# Properties predicted by machine learning for real and hypothetical materials (not simulated directly)

According to ML-r2SCAN, AlCo5Zn4 (P4/mmm, No. 123) has a reflectance at a wavelength of 650 nm of 54.1 %.

According to ML-r2SCAN, LaAu5Hf2Sn (P4/mmm) has a reflectance at a wavelength of 650 nm of 55.6 %.

At the ML-r2SCAN level, Ag2Sc4LaCa (P4/mmm, No. 123) shows a reflectance at a wavelength of 650 nm of 57.0 %.

At the ML-r2SCAN level, Nb8SiPPd2 (R3m, No. 160) shows a reflectance at a wavelength of 650 nm of 61.1 %.

According to ML-r2SCAN, Al2Zn3In3 (Pm) has a reflectance at a wavelength of 650 nm of 86.4 %.

At the ML-r2SCAN level, Pt2ThLa5Ca10 (R-3m, No. 166) shows a reflectance at a wavelength of 650 nm of 65.1 %.

At the ML-r2SCAN level, Co5IS8 (F-43m) shows a reflectance at a wavelength of 650 nm of 41.9 %.

At the ML-r2SCAN level, Ni3PdW3 (Cmcm, No. 63) shows a reflectance at a wavelength of 650 nm of 59.9 %.